According to ML-r2SCAN, the (2-11) surface of Sn2GeRuS4 [P1] has an ionization energy of 5.11 eV.
At the ML-r2SCAN level, the (001) face of Rb2GeSbOS3I [P2_1, monoclinic] shows an ionization energy of 5.36 eV.
According to ML-r2SCAN, the (110) face of CdNdInO4 [I4mm, tetragonal] (remark: 4f levels left out) has an ionization energy of 5.84 eV.
According to ML-r2SCAN+U, the (101) face of AgPb2Mg2V3O12 [I4_1/acd, tetragonal] has an ionization energy of 5.80 eV.
At the ML-r2SCAN+rVV10 level, the (10-10) face of Al5S6N [P6_3mc, hexagonal] shows an ionization energy of 6.39 eV.
According to ML-r2SCAN, the (301) face of Na2CuBr3 [Pnma, orthorhombic] has an ionization energy of 4.61 eV.
According to ML-r2SCAN+rVV10, the (10-1) surface of AcNbO4 [C2/c] has an ionization energy of 6.58 eV.
At the ML-r2SCAN level, the (110) surface of Sr2WN3 [P-1] shows an ionization energy of 1.90 eV.